{"formula": "Hf-Y-Ga compound Hf₂YGa", "sg": "P4/mmm, No. 123", "xc": "ML-r2SCAN", "interband ε2 (5 eV)": 7.51}
{"formula": "V₂As (vanadium arsenide)", "sg": "P-62m, No. 189", "xc": "ML-r2SCAN", "interband ε2 (5 eV)": 9.0}
{"formula": "YLaIr₄Si₄ (yttrium lanthanum iridium silicide)", "sg": "P4/mmm, No. 123", "xc": "ML-r2SCAN", "interband ε2 (5 eV)": 9.3}
{"formula": "Hf25Ni2P10Au3", "sg": "R3m", "xc": "ML-r2SCAN", "interband ε2 (5 eV)": 9.5}
{"formula": "CaCu7", "sg": "Fm-3m", "xc": "ML-r2SCAN", "interband ε2 (5 eV)": 5.36}
{"formula": "Pa₄C₂SnSe", "sg": "P-6m2, No. 187", "xc": "ML-r2SCAN", "interband ε2 (5 eV)": 11.4}
{"formula": "Cu-Sn-Al compound CuSn₃Al₂", "sg": "C2/m, No. 12", "xc": "ML-r2SCAN", "interband ε2 (5 eV)": 4.04}
{"formula": "Ca₂Al₄Zn₂Si₃Au₉", "sg": "P4mm, No. 99", "xc": "ML-r2SCAN", "interband ε2 (5 eV)": 5.33}
{"formula": "Cu-Zn-In compound Cu₃Zn₃In", "sg": "I4mm, No. 107", "xc": "ML-r2SCAN", "interband ε2 (5 eV)": 4.73}
{"formula": "Hf₂Fe₄SiSn₃", "sg": "I4/mmm, No. 139", "xc": "ML-r2SCAN", "interband ε2 (5 eV)": 10.7}
{"formula": "Ti-Pt-Cd compound TiPt₅Cd₂", "sg": "P4/mmm, No. 123", "xc": "ML-r2SCAN", "interband ε2 (5 eV)": 6.08}
{"formula": "Rh-Au compound Rh₅Au", "sg": "R32, No. 155", "xc": "ML-r2SCAN", "interband ε2 (5 eV)": 4.11}
{"formula": "Ba-La-In compound Ba₂LaIn₂", "sg": "C2/m, No. 12", "xc": "ML-r2SCAN", "interband ε2 (5 eV)": 4.36}
{"formula": "La-Mg-Ag-In compound LaMg₂Ag₂In₂", "sg": "R-3m, No. 166", "xc": "ML-r2SCAN", "interband ε2 (5 eV)": 4.87}
{"formula": "La-Rh-Zn-Bi compound La₂Rh₄ZnBi₃", "sg": "P-4m2, No. 115", "xc": "ML-r2SCAN", "interband ε2 (5 eV)": 7.89}
{"formula": "Sr-Mg-Zn compound SrMg₁₁Zn", "sg": "C2/m, No. 12", "xc": "ML-r2SCAN", "interband ε2 (5 eV)": 0.99}